A fitted model's guesses:

[ML-r2SCAN+rVV10] MnTiTe3 (P-4m2): shear modulus = 13 GPa
[ML-DFT-r2SCAN] Sc6Nb3C8 (P-1): shear modulus = 132 GPa
[ML-DFT-r2SCAN] BaAlZnGa3S2O12 (P2_1/c): shear modulus = 35 GPa
[ML-DFT-r2SCAN] ZnAs4F17 (Pbcn): shear modulus = 8 GPa
[ML-DFT-PBEsol] NiSnIr4O12 (P321): shear modulus = 103 GPa
[ML-DFT-r2SCAN] Zr3Ta2InGa2C (Pmc2_1): shear modulus = 88 GPa
[ML-DFT-r2SCAN] Mn2Zn4FeRh4 (Cm): shear modulus = 65 GPa
[ML-r2SCAN+U] Nb2Fe2Bi2Mo2O15 (I4_1/a): shear modulus = 66 GPa